These calculated values have been blurred a little, so none is exact.

Q: What is the approximate r2SCAN+rVV10 with HSE06 band edges Ec − EF at the interface for R-3m Y2C(0001) on I41/amd HfSiO4(100) (remark: this method failed a lab check: a barrier's change between two metals on one substrate)? A: 1.91 eV.
Our approximate r2SCAN+rVV10 with HSE06 band edges estimate of the Ec − EF at the interface for Fddd TiGe2(010) deposited on F-43m InAs(111)A (remark: this method failed a lab check: a barrier's change between two metals on one substrate) is about -0.39 eV.
For a system consisting of the MoN/α-Ga2O3(11-20) metal-semiconductor junction (remark: this method failed its lab check), the approximate r2SCAN with HSE06 band edges Ec − EF at the interface is about -0.04 eV.
The approximate r2SCAN+rVV10 with HSE06 band edges Ec − EF at the interface for Fm-3m HoS(100) deposited on Fddd Ag2SO4(011) (remark: this method failed a lab check: a barrier's change between two metals on one substrate; 4f levels left out) is about 0.7 eV.
For CaF2(111) (fluorite structure) covered by Cd(0001), approximate r2SCAN+rVV10 with HSE06 band edges gives the Ec − EF at the interface as about 3.6 eV.
We report the approximate r2SCAN with HSE06 band edges Ec − EF at the interface for AgZn on diamond(111) (remark: this method failed its lab check) as 4.52 eV.
We report the approximate r2SCAN with HSE06 band edges Ec − EF at the interface for the Tl/Si(001) metal-semiconductor junction as 0.8 eV.
Approximate r2SCAN with HSE06 band edges puts the Ec − EF at the interface for the Hf2Au/Ge(001) metal-semiconductor junction (remark: this method failed its lab check) at 0.7 eV.
For TiO2-terminated SrTiO3(001) (cubic perovskite structure) covered by Ni(001), we find the approximate r2SCAN+rVV10 with HSE06 band edges Ec − EF at the interface to be about 0.57 eV.
The Ec − EF at the interface obtained with approximate r2SCAN+rVV10 with HSE06 band edges for Pm-3m CoAl(110) deposited on R-3 Y6WO12(11-20) (remark: this method failed a lab check: a barrier's change between two metals on one substrate) is about 0.35 eV.
The entry for Pm-3m PrMg(111) deposited on R-3c GaF3(0001) (remark: this method failed a lab check: a barrier's change between two metals on one substrate; 4f levels left out) records the approximate r2SCAN+rVV10 with HSE06 band edges Ec − EF at the interface as about 0.48 eV.
Property: Ec − EF at the interface; system: the Pb(100)/1L HfSe2 junction (remark: this method failed a lab check: a barrier's change between two contacts, against spectra); approximate r2SCAN+rVV10 with HSE06 band edges value: about 0.4 eV.
We consider Sc3RuC4 on Ge(001) (remark: this method failed its lab check), for which the approximate r2SCAN with HSE06 band edges Ec − EF at the interface is 0.24 eV.
Note on Pm-3m TbZn(111) deposited on I-42d SiO2(101) (remark: this method failed a lab check: a barrier's change between two metals on one substrate; 4f levels left out): Ec − EF at the interface with approximate r2SCAN+rVV10 with HSE06 band edges is 2.46 eV.
The entry for the ScGa2/3C-SiC(110) metal-semiconductor junction (remark: this method failed its lab check) records the approximate r2SCAN with HSE06 band edges Ec − EF at the interface as about 0.89 eV.
